a-SiO2-Al2O3-ZrO2 (13.4 mol% ZrO2 and 11.7 mol% Al2O3, balance SiO2)
functional: ML-r2SCAN with HSE06's shift
remark: a learned potential made the glass; this method failed a lab check
predicted optical gap E_opt from Tauc extrapolation: 5.88 eV

a-HfO2-WO3-SrO-BaO (18 mol% WO3, 12 mol% SrO and 4 mol% BaO, balance HfO2)
functional: ML-r2SCAN with HSE06's shift
remark: a learned potential made the glass; this method failed a lab check
predicted optical gap E_opt from Tauc extrapolation: 4.34 eV

(211) tetragonal Fe2PdRh surface [No. 123]
functional: ML-r2SCAN meta-GGA
CO adsorption energy (r2SCAN): -1.76 eV

NaSbO3/LaAlxIn1−xO3 (x = 0.5) interface on SrTiO3(001)
functional: an ML model of a dielectric-dependent hybrid + spin-orbit coupling
remark: this method failed a lab check
Ev(NaSbO3) - Ev(LaAl0.5In0.5O3): -0.71 eV

monoclinic AgO7P2Sc [No. 14], Sc_P + P_Sc antisite pair, charge: 0
functional: ML-r2SCAN meta-GGA
energy required to interchange two atoms on nearby lattice sites: 3.69 eV

V3Ge on Si(111)
functional: ML-r2SCAN meta-GGA
specific interface energy γi: 0.45 J/m²

TaAt3S4O17 [Pna21]
functional: ML-HSE06 hybrid DFT
predicted band gap Eg: 3.52 eV

Li5InO4 [Pmmn]
functional: ML-PBEsol+U
remark: without LO-TO splitting
highest-frequency Γ mode without LO–TO splitting: 664 1/cm